A fitted model's guesses (not first-principles results)

| crystal | space group | system | functional | valence band maximum below the vacuum level [eV] |
|---|---|---|---|---|
| GaK2F5 | P4/mmm, No. 123 | (110) slab, from the bulk band edges | ML-DFT (r2SCAN) | 6.9 |
| CuMnSiF8 | P2/c, No. 13 | (010) slab, from the bulk band edges | ML-r2SCAN+U | 7.6 |
| HfK2Te3 | C2/m, No. 12 | (100) slab, from the bulk band edges | ML-hybrid DFT (HSE06) | 3.0 |
| BaTe | P63mc | (11-20) surface, from the bulk band edges | ML-r2SCAN+rVV10 | 4.5 |
| In4Hg2O2S5Cl2 | Pm, No. 6 | (210) slab, from the bulk band edges | ML-hybrid DFT (HSE06) | 7.2 |
| strontium chromate (SrCrO4) | Pnma, No. 62 | (100) slab, from the bulk band edges | ML-hybrid DFT (HSE06) | 7.5 |
| Zn2Na2Si2O7 | Ama2, No. 40 | (110) slab, from the bulk band edges | ML-r2SCAN+rVV10 | 6.8 |
| Au3AgSi4P4 | P6_3mc, No. 186 | (0001) slab, from the bulk band edges | ML-DFT (r2SCAN) | 4.7 |
| TiY6I10 | P2_1, No. 4 | (001) slab, from the bulk band edges | ML-hybrid DFT (HSE06) | 4.0 |
| K3Ba3In10Sn48Hg3Sb13 | P-1 | (010) surface, from the bulk band edges | ML-hybrid DFT (HSE06) | 4.1 |
| Ni2Te3O8 | C2/c, No. 15 | (30-1) slab, from the bulk band edges | ML-r2SCAN+U | 6.3 |
| Ca2Nb2O7 | Cmcm | (100) surface, from the bulk band edges | ML-DFT (r2SCAN) | 5.9 |
| FeK4Te3 | P-6m2, No. 187 | (20-21) slab, from the bulk band edges | ML-hybrid DFT (HSE06) | 3.7 |
| strontium cobaltite (SrCoO3) | Pna2_1, No. 33 | (010) slab, from the bulk band edges | ML-hybrid DFT (HSE06) | 6.3 |
| Ba3Ti2O7 | I4/mmm | (100) surface, from the bulk band edges | ML-DFT (r2SCAN) | 4.5 |
| In2La2BaS7 | P4_2/mnm, No. 136 | (221) slab, from the bulk band edges | ML-DFT (r2SCAN) | 5.8 |
| BVO (BiVO4) | Cmcm, No. 63 | (131) slab, from the bulk band edges | ML-hybrid DFT (HSE06) | 7.9 |
| WK2S4 | Pnma, No. 62 | (101) slab, from the bulk band edges | ML-hybrid DFT (HSE06) | 5.9 |
| A-type scandia | - | (0001) slab, from the bulk band edges | ML-DFT (r2SCAN) | 7.1 |
| Ba2NbO3N | Cmcm | (001) surface, from the bulk band edges | ML-DFT (r2SCAN) | 3.6 |
| SiSeS | I4_1/a, No. 88 | (001) slab, from the bulk band edges | ML-r2SCAN+rVV10 | 6.4 |
| ordered In1.5Ga0.5O3 | R-3, No. 148 | (11-20) slab, from the bulk band edges | ML-hybrid DFT (HSE06) | 7.0 |
| TaMgF7 | P2_1/m, No. 11 | (100) slab, from the bulk band edges | ML-DFT (r2SCAN) | 10.9 |
| AgInMoO5 | C2/c | (001) surface, from the bulk band edges | ML-hybrid DFT (HSE06) | 7.6 |
| V2Na4O7 | C2/m, No. 12 | (100) slab, from the bulk band edges | ML-hybrid DFT (HSE06) | 6.3 |
| lanthanum oxyselenide (La2O2Se) | I4/mmm, No. 139 | (103) slab, from the bulk band edges | ML-DFT (r2SCAN) | 4.5 |
| tritellurium dichloride (Te3Cl2) | P2_1/c, No. 14 | (100) slab, from the bulk band edges | ML-r2SCAN+rVV10 | 6.1 |
| ordered Sn0.5Si0.5O2 | Cmcm, No. 63 | (102) slab, from the bulk band edges | ML-DFT (r2SCAN) | 8.5 |
| hexagonal potassium hexafluoromanganate | - | (10-10) slab, from the bulk band edges | ML-r2SCAN+U | 7.8 |
| AlLiKRbF6 | R-3m, No. 166 | (10-11) slab, from the bulk band edges | ML-hybrid DFT (HSE06) | 8.7 |
| potassium selenide (K2Se) | Fm-3m, No. 225 | (100) slab, from the bulk band edges | ML-r2SCAN+rVV10 | 3.4 |
| Na2MgTe2 | Cmc21 | (100) surface, from the bulk band edges | ML-r2SCAN+rVV10 | 5.2 |